Estimates for ideal, clean interfaces

Calculations on Cmcm CrB(111) on R-3m MoB2(10-11) with ML-predicted r²SCAN+rVV10 yield a work per unit area to separate the interface into two free surfaces of 4.63 J/m^2. Calculations on a monoclinic Sr<sub>2</sub>Ru<sub>3</sub>O<sub>10</sub> (100)/cubic Ta (110) junction with ML-predicted r²SCAN+rVV10 yield a work per unit area to separate the interface into two free surfaces of 4.1 J/m^2. Calculations on Pm-3m SrHg(100) on P4/nmm NdOBr(001) with ML-predicted r²SCAN+rVV10 (remark: this method failed a lab check: work of separation) yield a work per unit area to separate the interface into two free surfaces of 0.66 J/m^2. Calculations on a cubic Pd (100)/orthorhombic Y<sub>3</sub>Ge<sub>4</sub> (001) junction with ML-predicted r²SCAN+rVV10 yield a work per unit area to separate the interface into two free surfaces of 3.71 J/m^2. With ML-predicted r²SCAN+rVV10, we obtain for a hexagonal Lu (0001)/trigonal SrMg<sub>2</sub>N<sub>2</sub> (0001) junction (remark: this method failed a lab check: work of separation) a work per unit area to separate the interface into two free surfaces of 1.89 J/m^2. With ML-predicted r²SCAN+rVV10, we obtain for a hexagonal Ru (0001)/tetragonal TiSb<sub>2</sub> (112) junction a work per unit area to separate the interface into two free surfaces of 3.43 J/m^2. With ML-predicted r²SCAN+rVV10, we obtain for Pm-3m Fe4N(100) on P63/mmc ZrNi3(10-11) a work per unit area to separate the interface into two free surfaces of 5.23 J/m^2. With ML-predicted r²SCAN+rVV10, we obtain for a tetragonal Sr<sub>2</sub>Nb<sub>5</sub>O<sub>9</sub> (001)/cubic Ta (110) junction a work per unit area to separate the interface into two free surfaces of 2.41 J/m^2. Calculations on an orthorhombic CdP<sub>2</sub> (100)/orthorhombic GdAlO<sub>3</sub> (100) junction with ML-predicted r²SCAN+rVV10 yield a work per unit area to separate the interface into two free surfaces of 0.92 J/m^2. With ML-predicted r²SCAN+rVV10, we obtain for R-3c ScBO3(10-14) on I4122 CdAs2(110) a work per unit area to separate the interface into two free surfaces of 0.49 J/m^2. Calculations on Zr(0001) on Pd2Si(11−21) (Fe2P structure) with ML-predicted r²SCAN+rVV10 (remark: this method has passed no lab check, and failed one on pairs that react) yield a reversible work per unit area to separate the interface into two free surfaces of 3.86 J/m^2. With ML-predicted r²SCAN+rVV10, we obtain for a cubic Co<sub>2</sub>MnSi (111)/cubic PaN (111) junction a work per unit area to separate the interface into two free surfaces of 4.73 J/m^2. With ML-predicted r²SCAN+rVV10, we obtain for the interface between La (111) and ZrO<sub>2</sub> (210) (polar orthorhombic hafnia structure) (remark: this method failed a lab check: a work of adhesion's change between two substrates) a reversible work per unit area to separate the interface into two free surfaces of 1.83 J/m^2. Calculations on Pm-3n Mo3Ga(110) on Fddd Sc2Te3(001) with ML-predicted r²SCAN+rVV10 (remark: this method failed a lab check: work of separation) yield a work per unit area to separate the interface into two free surfaces of 1.88 J/m^2. With ML-predicted r²SCAN+rVV10, we obtain for a cubic AlAs (100)/hexagonal InGaO<sub>3</sub> (0001) junction a work per unit area to separate the interface into two free surfaces of 2.72 J/m^2. With ML-predicted r²SCAN+rVV10, we obtain for the interface between Mo (110) and BaO (001) (rock salt type) (remark: this method failed a lab check: a work of adhesion's change between two substrates) a reversible work per unit area to separate the interface into two free surfaces of 1.36 J/m^2. Calculations on a monoclinic Nb<sub>6</sub>C<sub>5</sub> (11-1)/hexagonal ZrTe (10-11) junction with ML-predicted r²SCAN+rVV10 yield a work per unit area to separate the interface into two free surfaces of 2.99 J/m^2. Calculations on a hexagonal Cr<sub>2</sub>AlC (0001)/hexagonal MgMoN<sub>2</sub> (0001) junction with ML-predicted r²SCAN+rVV10 (remark: this method failed a lab check: work of separation) yield a work per unit area to separate the interface into two free surfaces of 2.43 J/m^2. With ML-predicted r²SCAN+rVV10, we obtain for I4/mmm Ba2ZrS4(001) on R-3m SrZrN2(10-14) a work per unit area to separate the interface into two free surfaces of 0.62 J/m^2. Calculations on a hexagonal La (0001)/trigonal La<sub>2</sub>O<sub>3</sub> (0001) junction with ML-predicted r²SCAN+rVV10 (remark: this method failed a lab check: work of separation) yield a work per unit area to separate the interface into two free surfaces of 1.43 J/m^2. With ML-predicted r²SCAN+rVV10, we obtain for a tetragonal VNi<sub>3</sub> (112)/orthorhombic NiSi (011) junction a work per unit area to separate the interface into two free surfaces of 4.03 J/m^2. With ML-predicted r²SCAN+rVV10, we obtain for Pm-3m FeCo(110) on P-421c Pd4S(100) a work per unit area to separate the interface into two free surfaces of 3.5 J/m^2. Calculations on a cubic NbIr<sub>3</sub> (110)/tetragonal CaZnF<sub>4</sub> (101) junction with ML-predicted r²SCAN+rVV10 (remark: this method failed a lab check: work of separation) yield a work per unit area to separate the interface into two free surfaces of 1.82 J/m^2. With ML-predicted r²SCAN+rVV10, we obtain for a tetragonal NbP (101)/cubic LiGa (110) junction a work per unit area to separate the interface into two free surfaces of 2.17 J/m^2.